formula  symmetry  case  theory  result
Ag2CuPdO4  P2/m, No. 10  at 300 K  ML-r2SCAN+U  phonon thermal conductivity of the isotopically pure crystal 13.5 W/(m K)
TlSbO3  P2_1/c, No. 14  -  ML-DFT-r2SCAN  average lattice thermal conductivity κ_L at 300 K without isotope scattering (Boltzmann transport equation, r2SCAN) 1.23 W/(m K)
Ca3Bi2Te6  R-3m  -  ML-r2SCAN+rVV10  average lattice thermal conductivity κ_L at 300 K without isotope scattering (Boltzmann transport equation, r2SCAN) 1.95 W/(m K)
La3AgGeS7  P6_3, No. 173  at 300 K  ML-DFT-r2SCAN  phonon thermal conductivity of the isotopically pure crystal 2.22 W/(m K)